Output of a DFT surrogate for known or invented materials (not first-principles results):

monolayer GaTe on VS2; ML-r²SCAN+rVV10; unrelaxed work of adhesion 0.3 J/m²